Approximate values from a learned model (not calculations)

| crystal | space group | method | root mean square (RMS) electron velocity on the Fermi surface [×10⁵ m/s] |
|---|---|---|---|
| Sc$_{4}$Al$_{3}$Pt | No. 166 | ML-r2SCAN meta-GGA | 3.9 |
| Ca$_{6}$GeSi$_{2}$ | No. 71 | ML-r2SCAN meta-GGA | 3.1 |
| MgPd$_{2}$In$_{3}$ | No. 227 | ML-r2SCAN meta-GGA | 6.9 |
| Sc$_{4}$IrInGa$_{2}$ | No. 156 | ML-r2SCAN meta-GGA | 4.0 |
| Ho$_{2}$BIr$_{4}$PtRh$_{7}$ | No. 15 | ML-r2SCAN meta-GGA | 2.7 |
| ScZr$_{3}$Mo$_{8}$ | No. 160 | ML-r2SCAN meta-GGA | 5.3 |
| ScPdCu | P-6m2 | ML-r2SCAN meta-GGA | 5.1 |
| CaLa$_{2}$YCo | No. 123 | ML-r2SCAN meta-GGA | 2.9 |
| NbAl$_{16}$Cu$_{12}$Ag$_{3}$ | No. 66 | ML-r2SCAN meta-GGA | 6.6 |
| Y$_{8}$ScAl$_{2}$ | No. 38 | ML-r2SCAN meta-GGA | 1.7 |
| Ti3Cr8Al | R3m | ML-r2SCAN meta-GGA | 3.1 |
| LaInAl3 | I-4m2 | ML-r2SCAN meta-GGA | 6.3 |
| La$_{2}$Pd$_{4}$Ge$_{3}$Bi | No. 115 | ML-r2SCAN meta-GGA | 5.2 |
| Ca$_{2}$MgPd$_{3}$Bi$_{4}$ | No. 115 | ML-r2SCAN meta-GGA | 5.9 |
| Zr$_{2}$Ni$_{5}$B$_{2}$ | No. 166 | ML-r2SCAN meta-GGA | 2.5 |
| Sr$_{2}$RhPt$_{3}$Sb$_{4}$ | No. 115 | ML-r2SCAN meta-GGA | 4.9 |